PbSb2O6(11-20) (P-31m)/AlSb(111)A (F-43m) interface, coincidence cell 2
functional: ML-r2SCAN+rVV10 with HSE06 band edges
ΔEv (PbSb2O6 relative to AlSb): -2.05 eV